Machine-learning estimates for possibly hypothetical materials (not first-principles results):

* nickel platinum oxide (Ni₂PtO₄) (Pnma), at 300 K: ML-r²SCAN+U thermal-conductivity-weighted median phonon lifetime 21 ps